Au2ZrAsP (space group P4/nmm, no. 129), (112) surface by ML-DFT (r2SCAN) → adsorption energy of H2O by r2SCAN -0.8 eV
interface of NaNbO3 with KTa0.75Nb0.25O3, coherently strained to (001)-oriented SrTiO3 by an ML model of a dielectric-dependent hybrid + spin-orbit coupling (remark: this method failed a lab check) → hole barrier from the first layer into the second 0.0 eV
amorphous SiO2/HfO2 stack with an oxide layer whose cations are 75% yttrium and 25% uranium by ML-DFT (r2SCAN) (remark: a learned potential made the glass; this method failed a lab check; the HfO2 is largely crystalline) → threshold shift -0.28 V
YRh5 on 6H-SiC(0001) by ML-r²SCAN with HSE06 band edges (remark: this method failed a lab check) → electron barrier 1.1 eV